# Surrogate-model predictions (not calculations)

Calculations on Pm-3m RuAl(110) on F-43m GaAs(110) with ML-r2SCAN+rVV10 with HSE06 band edges (remark: this method failed a lab check) yield a p-type Schottky barrier of 0.77 eV.

Calculations on Li(111) on BeAl2O4(010) with ML-r2SCAN+rVV10 with HSE06 band edges (remark: this method failed a lab check) yield a p-type Schottky barrier of 5.86 eV.

With ML-r2SCAN+rVV10 with HSE06 band edges, we obtain for I4/mcm Ta2Si(101) on Fm-3m Tl2PtCl6(100), fit 3 (remark: this method failed a lab check) a p-type Schottky barrier of 2.00 eV.

With ML-r2SCAN+rVV10 with HSE06 band edges, we obtain for MoP2(010) on Ca3SiO(100) (remark: this method failed a lab check) a p-type Schottky barrier of -0.17 eV.

Calculations on Fm-3m Au(111) on Cmcm TlI(010) with ML-r2SCAN+rVV10 with HSE06 band edges (remark: this method failed a lab check) yield a p-type Schottky barrier of 1.08 eV.

With ML-r2SCAN+rVV10 with HSE06 band edges, we obtain for Ta3Al2C(100) on KBr(110) (remark: this method failed a lab check) a p-type Schottky barrier of 4.23 eV.

Calculations on AlB2(0001) on tetragonal GeO2(101), coincidence cell 3 with ML-r2SCAN+rVV10 with HSE06 band edges (remark: this method failed a lab check) yield a p-type Schottky barrier of 3.51 eV.

With ML-r2SCAN+rVV10 with HSE06 band edges, we obtain for Zr5Ge3(0001) on Bi2Te2Se(0001) (remark: this method failed a lab check) a p-type Schottky barrier of 0.76 eV.